Estimates, from a fitted model

For each compound: ML-estimated band gap [electron-volts]; ML-estimated heat of formation [eV/at.]; ML-estimated thermal conductivity [W/(m K)]
Cu2Ga0.16Ge0.84Se3 | 1.1 -0.32 1.61
Be2O4Sn | 4.9 -2.58 13.9
Ca₃Mo₂N₆ | 1.9 -0.92 6.1
VI₁.₈₈Zn₀.₁₂ | 2.5 -0.78 1.18
LaAlTeO | 1.4 -2.18 3.14
LiPrSnTe₃Se₄ | 0.9 -0.87 0.65
Mg₂.₂₅Zn₀.₇₅N₂ | 2.3 -0.73 6.3
Cu₀.₉₉Fe₀.₀₁O | 1.5 -0.79 6.6
Cd0.7Ca0.3O | 3.0 -1.93 4.29
CaZnTeO | 2.8 -1.85 2.41
Ba₂SmBiSe₅ | 1.6 -1.70 0.53
Te₇Pb₄ | 0.30 -0.25 0.84
Li₂TeMo₂O₈ | 3.4 -1.95 1.53
Nd₂Si₁.₂Al₀.₅O₃.₅N₄.₈ | 4.0 -2.06 3.21
Te₂VAg | 0.14 -0.34 0.88
Cu3H2W2O10 | 2.7 -1.52 2.74
Cs2.82Ag0.18PS4 | 3.2 -1.18 0.494
EuZnGeSe₄ | 2.2 -1.09 1.17
K₀.₁₂Rb₀.₈₈F | 9.9 -2.89 1.30
Nb₃S₄F | 0.8 -1.53 4.34
CsHg0.85Ni0.15F3 [P63/mmc] | 3.8 -2.22 0.79
Tb₆Hg₃Os₂I₁₂O₂₀ | 1.6 -1.82 1.08
MnP₀.₉₈F₀.₀₂Se₃ | 2.4 -0.50 6.4
Mn₂PbSc₂O₆ | 2.5 -2.68 2.25
Sn0.13Te0.28Pb0.87Se0.72 | 0.11 -0.45 0.97
RbTb₉(Zn₂Te₉)₂ | 1.1 -1.33 0.89
Yb₂Te₃ | 0.9 -1.46 1.16
Sm₂FeCrO₆ | 1.9 -2.98 3.72
K₂LiYCl₆ | 7.0 -2.43 1.04
Lu₀.₃Tb₀.₇VO₄ | 3.6 -3.16 6.6
Sr₃Ca₁₂SnS₁₆ | 3.6 -2.32 3.24
Pb0.71Sn0.29Se | 0.08 -0.48 1.35